Estimated by a model fitted to DFT

Crystal & Space group & System & Method & Remark & Result \\
\hline
wurtzite GaN & P63mc & Fe on Ga's site next to Hf on Ga's site & surrogate HSE & shallow levels aren't counted & charge-state transition level (+/0) referenced to the VBM 2.14 eV \\
hexagonal lanthanum sesquioxide & - & Ni_La–La_i & surrogate HSE & shallow levels aren't counted & charge-state transition level (2-/3-) referenced to the VBM 5.16 eV \\
wurtzite AlN & P63mc & interstitial N next to interstitial vanadium (V, which isn't a vacancy) & estimated HSE & shallow levels aren't counted & charge-state transition level (0/-) referenced to the VBM 4.76 eV \\
zinc-blende ZnSe & No. 216 & Cu_i–N_i & ML-estimated HSE & shallow levels aren't counted & charge-state transition level (2+/+) referenced to the VBM 0.08 eV \\
zinc-blende indium monophosphide & - & F_i–F_i & ML-predicted HSE & shallow levels aren't counted & charge-state transition level (0/2-) referenced to the VBM 0.92 eV \\
monoclinic hafnium(IV) oxide & - & phosphorus substituting for hafnium adjacent to a vanadium interstitial & ML-estimated HSE & shallow levels aren't counted & charge-state transition level (0/-) referenced to the VBM 4.23 eV \\
zinc-blende SiGe & - & Ga_Si–Pt_Ge, ordered alloy & ML-estimated HSE & shallow levels aren't counted & charge-state transition level (0/-) referenced to the VBM 0.44 eV \\
monoclinic zirconium(IV) oxide & - & Ga_Zr–Mo_Zr & estimated HSE & shallow levels aren't counted & charge-state transition level (-/2-) referenced to the VBM 4.69 eV \\